Estimated by a model fitted to DFT

ML-estimated r2SCAN+rVV10 predicts that Y₃Ge₅ (010) on a BaMg₂As₂ (101̄1) substrate (remark: this method failed a lab check: work of separation) has a W_sep of 0.7 J/m2.
ML-estimated r2SCAN+rVV10 gives P6222 NbGe2(10-11) on Fd-3m LaNi2(100) a W_sep of 3 J/m2.
ML-estimated r2SCAN+rVV10 gives SrPd₂ (111) on a Cs₂O (0001) substrate (remark: this method failed a lab check: work of separation) a W_sep of 0.3 J/m2.
ML-estimated r2SCAN+rVV10 gives CoPt (001) on a CuAl (001) substrate a W_sep of 3.9 J/m2.
ML-estimated r2SCAN+rVV10 predicts that NdHg (110) on a Ni₃C (101̄4) substrate has a W_sep of 3.2 J/m2.
ML-estimated r2SCAN+rVV10 predicts that Si₃N₄ (101̄0) (α-silicon nitride type) with a Sc (0001) overlayer (remark: this method failed its lab check) has a W_sep of 3.6 J/m2.
ML-estimated r2SCAN+rVV10 gives BaAgP (0001) on a PbSe (111) substrate a W_sep of 1.7 J/m2.
ML-estimated r2SCAN+rVV10 gives NdGa₂ (101̄1) on a La₂O₂S (0001) substrate (remark: this method failed a lab check: work of separation) a W_sep of 1.1 J/m2.